formula  symmetry  case  theory  result
PdMoZr₂  Fm3̄m  -  ML-DFT-r2SCAN  shear modulus of elasticity 62 GPa
Al₃PtCe  I4mm  aluminum vacancy (Vac_Al) diffusion, path: the easiest  ML-r2SCAN on a learned potential's paths  E_mig 0.61 eV